Properties predicted by machine learning for known or invented materials (not simulated directly)

Within ML-r²SCAN+rVV10 with HSE06 band edges, the BaPd(010)/CaCN2(01-12) contact (remark: this method failed a lab check) is found to have a barrier height ΦBn of 1.3 eV.
Within ML-r²SCAN+rVV10 with HSE06 band edges, the Cu3Au(110)/CaSe(100) contact (remark: this method failed a lab check) is found to have a barrier height ΦBn of 0.9 eV.
Within ML-r²SCAN+rVV10 with HSE06 band edges, P63/mmc NiAs(10-10) on Fm-3m BaF2(111) (remark: this method failed a lab check) is found to have a barrier height ΦBn of 4.2 eV.
Within ML-r²SCAN+rVV10 with HSE06 band edges, the CuAu(110)/cubic BN(100) contact, fit 2 (remark: this method failed a lab check) is found to have a barrier height ΦBn of 3.7 eV.
the YSb(100)/Y2Sr3O10(110) [C2/c] contact was studied in ML-r²SCAN+rVV10 with HSE06 band edges (remark: this method failed a lab check), where its barrier height ΦBn equals 1.7 eV.
Within ML-r²SCAN+rVV10 with HSE06 band edges, the Rh2P(100)/CdO(100) contact (remark: this method failed a lab check) is found to have a barrier height ΦBn of -1.0 eV.
Within ML-r²SCAN+rVV10 with HSE06 band edges, P63/mmc Ti3Al(0001) on Pna21 BiInO3(110) (remark: this method failed a lab check) is found to have a barrier height ΦBn of 1.6 eV.
I4/mcm CuAl2(101) on Pm-3m BaSnO3(100) was studied in ML-r²SCAN+rVV10 with HSE06 band edges (remark: this method failed a lab check), where its barrier height ΦBn equals -0.6 eV.
Within ML-r²SCAN+rVV10 with HSE06 band edges, Pm-3m MgAg(110) on I4/mmm K2HgO2(001) (remark: this method failed a lab check) is found to have a barrier height ΦBn of 2.1 eV.
the Ir(110)/BAs(100) contact, fit 2 was studied in ML-r²SCAN+rVV10 with HSE06 band edges (remark: this method failed a lab check), where its barrier height ΦBn equals 1.4 eV.
Within ML-r²SCAN+rVV10 with HSE06 band edges, Pm-3m ScPt(111) on P4mm PbTiO3(100), fit 2 (remark: this method failed a lab check) is found to have a barrier height ΦBn of 0.3 eV.
Within ML-r²SCAN+rVV10 with HSE06 band edges, the MoP(0001)/PbF2(110) contact (remark: this method failed a lab check) is found to have a barrier height ΦBn of 2.0 eV.
Within ML-r²SCAN+rVV10 with HSE06 band edges, the Pt(110)/RbAlF4(001) contact (remark: this method failed a lab check) is found to have a barrier height ΦBn of 5.5 eV.
Within ML-r²SCAN+rVV10 with HSE06 band edges, Pbam Y4C5(010) on P4/ncc Sr3SiO5(110) (remark: this method failed a lab check) is found to have a barrier height ΦBn of 2.0 eV.
the ZrSi2(010)/PrN(100) contact was studied in ML-r²SCAN+rVV10 with HSE06 band edges (remark: this method failed a lab check; 4f levels left out), where its barrier height ΦBn equals -0.4 eV.
the TiSe(10-10)/BaNiO3(11-20) contact was studied in ML-r²SCAN+rVV10 with HSE06 band edges (remark: this method failed a lab check), where its barrier height ΦBn equals 0.5 eV.
Within ML-r²SCAN+rVV10 with HSE06 band edges, the CuS2(110)/Cu3TaTe4(100) contact (remark: this method failed a lab check) is found to have a barrier height ΦBn of 1.2 eV.
Im-3m V(100) on P-3m1 HfS2(0001) was studied in ML-r²SCAN+rVV10 with HSE06 band edges (remark: this method failed a lab check), where its barrier height ΦBn equals 0.3 eV.
Within ML-r²SCAN+rVV10 with HSE06 band edges, the CoAl(111)/BAs(111)A contact, fit 3 (remark: this method failed a lab check) is found to have a barrier height ΦBn of 1.2 eV.
Within ML-r²SCAN+rVV10 with HSE06 band edges, the HfW2(100)/rhombohedral GeTe(11-20) contact, fit 2 (remark: this method failed a lab check) is found to have a barrier height ΦBn of 0.5 eV.
the MoB(001)/ZrGeTe4(010) contact was studied in ML-r²SCAN+rVV10 with HSE06 band edges (remark: this method failed a lab check), where its barrier height ΦBn equals 0.3 eV.
the α-W(111)/YScO3(001) contact was studied in ML-r²SCAN+rVV10 with HSE06 band edges (remark: this method failed a lab check), where its barrier height ΦBn equals 2.6 eV.
the YB6(110)/Nb2O5(100) contact was studied in ML-r²SCAN+rVV10 with HSE06 band edges (remark: this method failed a lab check), where its barrier height ΦBn equals 0.3 eV.
P-6m2 TaN(11-20) on R-3m SmSI(0001) was studied in ML-r²SCAN+rVV10 with HSE06 band edges (remark: this method failed a lab check; 4f levels left out), where its barrier height ΦBn equals 0.4 eV.
the Ta(100)/CaS(100) contact was studied in ML-r²SCAN+rVV10 with HSE06 band edges (remark: this method failed a lab check), where its barrier height ΦBn equals 0.2 eV.
Within ML-r²SCAN+rVV10 with HSE06 band edges, P-62m TaN(10-10) on I-42d AgAlTe2(103), fit 4 (remark: this method failed a lab check) is found to have a barrier height ΦBn of 1.2 eV.
Within ML-r²SCAN+rVV10 with HSE06 band edges, R-3m Ti5Al2C3(0001) on F-43m AgI(100) (remark: this method failed a lab check) is found to have a barrier height ΦBn of 0.7 eV.
the TiAl(110)/CaAgP(10-10) contact was studied in ML-r²SCAN+rVV10 with HSE06 band edges (remark: this method failed a lab check), where its barrier height ΦBn equals 0.0 eV.
Pm-3m NbIr3(110) on P-3m1 Mg3Sb2(0001) was studied in ML-r²SCAN+rVV10 with HSE06 band edges (remark: this method failed a lab check), where its barrier height ΦBn equals 0.1 eV.
the TiN(100)/KBiS2(10-14) contact was studied in ML-r²SCAN+rVV10 with HSE06 band edges (remark: this method failed a lab check), where its barrier height ΦBn equals -0.5 eV.
Within ML-r²SCAN+rVV10 with HSE06 band edges, the Sb(0001)/BaSiO3(001) contact (remark: this method failed a lab check) is found to have a barrier height ΦBn of 3.7 eV.
Within ML-r²SCAN+rVV10 with HSE06 band edges, Pm-3m RuAl(110) on P63/mmc K3Sb(0001) (remark: this method failed a lab check) is found to have a barrier height ΦBn of -0.1 eV.